Calculated results with some random noise added

approximate hybrid DFT (HSE06) predicts that the fluorine-sulfur pair (F_O–S_O) in m-HfO2 (remark: F_O–S_O(+7) is lower with its parts further apart; F_O–S_O(+7) may not be converged; F_O–S_O(+5) may not be converged; a level of F_O–S_O may be missing) has a transition level above valence band (+7/+5) of 0.72 eV.